Output of a DFT surrogate (not calculations):

According to ML-r²SCAN, PdTbNi4 [F-43m] has an ε2 at 1.25 eV excluding the intraband (Drude) term of 40.5.